Machine-learning estimates, not calculations

formula	theory	work of separation [J m⁻²]
film of cubic Pd13Te3(111) on cubic PdCu3(111)	ML-estimated r2SCAN+rVV10	2.89
Cmcm ScGe(001) on Cmcm ZrSi2(010)	ML-estimated r2SCAN+rVV10	2.75
film of hexagonal TaS2(0001) on cubic CuAu3(110)	ML-estimated r2SCAN+rVV10	1.25
F-43m InP(110) on Fm-3m Li2Te(110)	ML-estimated r2SCAN+rVV10	0.46